* amorphous Ca0.73B0.27Ox: ML-r2SCAN with HSE06's shift (remark: a learned potential made the glass; this method failed a lab check) estimated Tauc gap 5.3 eV
* amorphous Ge39Ga9Se52: ML-r2SCAN with HSE06's shift (remark: a learned potential made the glass; this method failed a lab check) estimated Tauc gap 1.0 eV
* amorphous Te–Se (51 at.% Te and 49 at.% Se): ML-r2SCAN with HSE06's shift (remark: a learned potential made the glass; this method failed a lab check) estimated Tauc gap 0.7 eV
* amorphous Al82C18 oxynitride with 46% N: ML-r2SCAN with HSE06's shift (remark: a learned potential made the glass; this method failed a lab check) estimated Tauc gap 4.4 eV
* amorphous Si-B-O-N (cation ratio Si:B = 80:20, N/(N+O) = 0.25): ML-r2SCAN with HSE06's shift (remark: a learned potential made the glass; this method failed a lab check) estimated Tauc gap 5.6 eV
* amorphous La0.6Si0.21Hf0.13Ta0.06Ox: ML-r2SCAN with HSE06's shift (remark: a learned potential made the glass; this method failed a lab check) estimated Tauc gap 5.5 eV
* amorphous Zr0.66Ta0.21W0.13Ox: ML-r2SCAN with HSE06's shift (remark: a learned potential made the glass; this method failed a lab check) estimated Tauc gap 4.4 eV
* amorphous Si0.52Mg0.43Al0.05Ox: ML-r2SCAN with HSE06's shift (remark: a learned potential made the glass; this method failed a lab check) estimated Tauc gap 5.9 eV
* amorphous Ge41P11S35Te13: ML-r2SCAN with HSE06's shift (remark: a learned potential made the glass; this method failed a lab check) estimated Tauc gap 0.8 eV
* amorphous Sn–P–Te–Se (16 at.% Sn, 62 at.% P, 5 at.% Te and 17 at.% Se): ML-r2SCAN with HSE06's shift (remark: a learned potential made the glass; this method failed a lab check) estimated Tauc gap 0.8 eV
* amorphous Fe96La4 oxynitride with 40% N: ML-r2SCAN with HSE06's shift (remark: a learned potential made the glass; this method failed a lab check) estimated Tauc gap 3.0 eV
* amorphous Zr67Al33 oxynitride with 17% N: ML-r2SCAN with HSE06's shift (remark: a learned potential made the glass; this method failed a lab check) estimated Tauc gap 3.9 eV
* amorphous hafnium silicon oxide (Si/(Hf+Si) = 0.27): ML-r2SCAN with HSE06's shift (remark: a learned potential made the glass; this method failed a lab check) estimated Tauc gap 5.7 eV
* amorphous P84B16 oxide: ML-r2SCAN with HSE06's shift (remark: a learned potential made the glass; this method failed a lab check) estimated Tauc gap 7.4 eV
* amorphous Co60Ge31Ba9 oxide: ML-r2SCAN with HSE06's shift (remark: a learned potential made the glass; this method failed a lab check) estimated Tauc gap 4.0 eV
* amorphous Ge–Sb–Se (5 at.% Ge, 44 at.% Sb and 51 at.% Se): ML-r2SCAN with HSE06's shift (remark: a learned potential made the glass; this method failed a lab check) estimated Tauc gap 1.0 eV
* amorphous Ga–In–Te (15 at.% Ga, 2 at.% In and 83 at.% Te): ML-r2SCAN with HSE06's shift (remark: a learned potential made the glass; this method failed a lab check) estimated Tauc gap 0.6 eV
* amorphous Al60Hf21Y19 oxide: ML-r2SCAN with HSE06's shift (remark: a learned potential made the glass; this method failed a lab check) estimated Tauc gap 5.9 eV
* amorphous La–Ge–S (27 at.% La, 20 at.% Ge and 53 at.% S): ML-r2SCAN with HSE06's shift (remark: a learned potential made the glass; this method failed a lab check) estimated Tauc gap 2.5 eV
* amorphous WAlOx (W:Al = 90:10): ML-r2SCAN with HSE06's shift (remark: a learned potential made the glass; this method failed a lab check) estimated Tauc gap 4.0 eV
* amorphous Si–Sb–Te (17 at.% Si, 24 at.% Sb and 59 at.% Te): ML-r2SCAN with HSE06's shift (remark: a learned potential made the glass; this method failed a lab check) estimated Tauc gap 0.9 eV
* amorphous SrGaOx (Sr:Ga = 89:11): ML-r2SCAN with HSE06's shift (remark: a learned potential made the glass; this method failed a lab check) estimated Tauc gap 3.7 eV
* amorphous Al0.39Si0.3Y0.21B0.1Ox: ML-r2SCAN with HSE06's shift (remark: a learned potential made the glass; this method failed a lab check) estimated Tauc gap 6.4 eV
* amorphous Ba-Al-Si-Zr-O-N (cation ratio Ba:Al:Si:Zr = 45:39:8:8, N/(N+O) = 0.42): ML-r2SCAN with HSE06's shift (remark: a learned potential made the glass; this method failed a lab check) estimated Tauc gap 3.2 eV